Machine-learning estimates, not calculations

Fm-3m CeO2(110) on I41/a CaMoO4(001) by ML-r2SCAN+rVV10 -> work of separation per unit area 0.96 J/m2
Ta2N (0001) covered by TiSi2 (001) (Fddd) by ML-r2SCAN+rVV10 -> work of separation per unit area 4.88 J/m2
I4/mmm Bi2O2Te(101) on I41/amd ZrSiO4(100) by ML-r2SCAN+rVV10 -> work of separation per unit area 0.53 J/m2
RbYS2 (10-11) covered by YMg (110) by ML-r2SCAN+rVV10 (remark: this method failed a lab check: work of separation) -> work of separation per unit area 0.65 J/m2
ZrRh3 (111) covered by tetragonal MoO2 (100) by ML-r2SCAN+rVV10 -> work of separation per unit area 2.84 J/m2
NiAl (110) bonded to Sr-ended SrMoO3 (001) by ML-r2SCAN+rVV10 (remark: this method has passed no lab check, and failed one on pairs that react) -> interface separation energy 1.21 J/m2
Fm-3m Co2MnGe(110) on Pbca PdSe2(001) by ML-r2SCAN+rVV10 (remark: this method failed a lab check: work of separation) -> work of separation per unit area 1.65 J/m2
TiGa3 (112) covered by Mo5Ge3 (101) by ML-r2SCAN+rVV10 -> work of separation per unit area 3.31 J/m2